| compound | space group | case | functional | remark | result |
|---|---|---|---|---|---|
| Tl₂CS₃ (thallium(I) trithiocarbonate) | C2/c | nitrogen on the sulfur site (N_S) | an ML model of the study of a defect (r²SCAN+rVV10, against HSE06's band edges) | further charges may be stable | defect formation energy E_f (EF at midgap, most favorable chemical potentials) 2.7 eV |
| Cu₂GeTeS₂ | Imm2 | magnesium on the copper site (Mg_Cu) | an ML model of the study of a defect (r²SCAN, against HSE06's band edges) | further charges may be stable | defect formation energy E_f (EF at midgap, most favorable chemical potentials) 0.8 eV |
| GeAsSe | Pnna | interstitial S | an ML model of the study of a defect (r²SCAN+rVV10, against HSE06's band edges) | further charges may be stable | defect formation energy E_f (EF at midgap, most favorable chemical potentials) 1.4 eV |
| Zn8S7Se | R3m | S vacancy, in the growth that favours it most | ML-r²SCAN+rVV10 with HSE06 band edges | further charges may be stable | defect formation energy at mid-gap 2.1 eV |
| CdZnS2 | I-42d | Eu on Cd's site, in the growth that favours it most | ML-r²SCAN+rVV10 with HSE06 band edges | further charges may be stable | defect formation energy at mid-gap 1.1 eV |
| ZnBeTe₂ | Pmn2₁ | interstitial hydrogen (Hᵢ) | an ML model of the study of a defect (r²SCAN, against HSE06's band edges) | further charges may be stable | defect formation energy E_f (EF at midgap, most favorable chemical potentials) 1.3 eV |
| Cs₂GdScS₄ | P-3m1 | hydrogen on the sulfur site (H_S), in the growth that favours it most | ML-r²SCAN+rVV10 with HSE06 band edges | further charges may be stable | defect formation energy at mid-gap 0.7 eV |
| Be₁₂SiPdO₁₆ | Cm | nitrogen on the oxygen site (N_O), in the growth that favours it most | ML-r²SCAN with HSE06 band edges | further charges may be stable | defect formation energy at mid-gap 4.3 eV |
| Lu₂Mg₃O₆ | C2/m | interstitial palladium (Pdᵢ) | an ML model of the study of a defect (r²SCAN, against HSE06's band edges) | further charges may be stable | defect formation energy E_f (EF at midgap, most favorable chemical potentials) 4.3 eV |
| Al₂Ti₂O₇ | P-6 | aluminum self-interstitial (Alᵢ), in the growth that favours it most | ML-r²SCAN with HSE06 band edges | further charges may be stable | defect formation energy at mid-gap -1.7 eV |
| Al₃O₃N | R-3m | carbon on the nitrogen site (C_N), in the growth that favours it most | ML-r²SCAN with HSE06 band edges | further charges may be stable | defect formation energy at mid-gap 2.4 eV |
| NaInCr₄S₈ | F-43m | fluorine on the sulfur site (F_S), in the growth that favours it most | ML-r²SCAN with HSE06 band edges | further charges may be stable | defect formation energy at mid-gap 0.7 eV |
| MgHg₂Se₃ | Imm2 | aluminum on the magnesium site (Al_Mg), in the growth that favours it most | ML-r²SCAN+rVV10 with HSE06 band edges | further charges may be stable | defect formation energy at mid-gap -0.5 eV |
| ZnSiO₃ (zinc metasilicate) | Pnma | niobium on the silicon site (Nb_Si) | an ML model of the study of a defect (r²SCAN, against HSE06's band edges, with one trapped carrier's self-interaction removed) | further charges may be stable | defect formation energy E_f (EF at midgap, most favorable chemical potentials) 1.0 eV |
| Sr4Sb2O | P21/m | Sb on Sr's site, in the growth that favours it most | ML-r²SCAN with HSE06 band edges | further charges may be stable | defect formation energy at mid-gap 2.1 eV |
| Bi2Ti4O11 | C2/c | Sc on Ti's site | an ML model of the study of a defect (r²SCAN, against HSE06's band edges) | further charges may be stable | defect formation energy E_f (EF at midgap, most favorable chemical potentials) 0.4 eV |
| Sc₂TeS₂ | Immm | interstitial sodium (Naᵢ) | an ML model of the study of a defect (r²SCAN+rVV10, against HSE06's band edges) | further charges may be stable | defect formation energy E_f (EF at midgap, most favorable chemical potentials) -0.2 eV |
| Lu2SnS4 | P41212 | Lu on Sn's site, in the growth that favours it most | ML-r²SCAN+rVV10 with HSE06 band edges | further charges may be stable | defect formation energy at mid-gap 0.9 eV |
| Sr₃Ga₂O₆ | I4/mmm | interstitial hydrogen (Hᵢ) | an ML model of the study of a defect (r²SCAN, against HSE06's band edges, with one trapped carrier's self-interaction removed) | further charges may be stable | defect formation energy E_f (EF at midgap, most favorable chemical potentials) 0.5 eV |
| NaHS₃ | P2₁ | antisite sulfur on the sodium sublattice (S_Na), in the growth that favours it most | ML-r²SCAN with HSE06 band edges | further charges may be stable | defect formation energy at mid-gap 1.0 eV |
| AgCd2InSe4 | I-42m | F on Se's site, in the growth that favours it most | ML-r²SCAN+rVV10 with HSE06 band edges | further charges may be stable | defect formation energy at mid-gap 1.2 eV |
| ZrS₂ (zirconium(IV) sulfide) | P-3m1 | nitrogen on the sulfur site (N_S), in the growth that favours it most | ML-r²SCAN+rVV10 with HSE06 band edges | further charges may be stable | defect formation energy at mid-gap 1.2 eV |
| Bi₂Te₂S | R-3m | antimony on the tellurium site (Sb_Te), in the growth that favours it most | ML-r²SCAN+rVV10 with HSE06 band edges | further charges may be stable | defect formation energy at mid-gap 0.6 eV |
| La₃YO₆ | R-3 | interstitial hydrogen (Hᵢ), in the growth that favours it most | ML-r²SCAN with HSE06 band edges | further charges may be stable | defect formation energy at mid-gap 0.8 eV |
| Ba₂CaAl₂As₄ | C2/m | interstitial hydrogen (Hᵢ), in the growth that favours it most | ML-r²SCAN+rVV10 with HSE06 band edges | further charges may be stable | defect formation energy at mid-gap 1.1 eV |
| MgBe₂Te₃ | Cmc2₁ | aluminum on the beryllium site (Al_Be) | an ML model of the study of a defect (r²SCAN, against HSE06's band edges, with one trapped carrier's self-interaction removed) | further charges may be stable | defect formation energy E_f (EF at midgap, most favorable chemical potentials) 0.5 eV |
| BaZnP₂O₇ (barium zinc pyrophosphate) | P-1 | fluorine on the oxygen site (F_O), in the growth that favours it most | ML-r²SCAN with HSE06 band edges | further charges may be stable | defect formation energy at mid-gap 0.7 eV |
| Sn2O(CN2) | Pccn | interstitial Cl, in the growth that favours it most | ML-r²SCAN with HSE06 band edges | further charges may be stable | defect formation energy at mid-gap 2.0 eV |
| CuZrO₃ (copper zirconate) | Pc | oxygen-site vacancy (V_O), in the growth that favours it most | ML-r²SCAN with HSE06 band edges | further charges may be stable | defect formation energy at mid-gap 1.5 eV |
| NiZnO₂ | P3m1 | oxygen self-interstitial (Oᵢ), in the growth that favours it most | ML-r²SCAN with HSE06 band edges | further charges may be stable | defect formation energy at mid-gap 2.6 eV |
| ordered Cd₀.₇₅Zn₀.₂₅Te | P-43m | lithium on the zinc site (Li_Zn), in the growth that favours it most | ML-r²SCAN+rVV10 with HSE06 band edges | further charges may be stable | defect formation energy at mid-gap 0.0 eV |
| rock-salt magnesia | - | nitrogen on the oxygen site (N_O), in the growth that favours it most | ML-r²SCAN with HSE06 band edges | further charges may be stable | defect formation energy at mid-gap 1.1 eV |